Learned estimates of DFT results for possibly hypothetical materials (not simulated directly)

Compound & Symmetry & Method & Remark & Highest Γ-point phonon frequency [cm^-1] \\
\hline
cubic F6Pd2Rb & #227 & ML-r2SCAN & without LO-TO splitting & 497 \\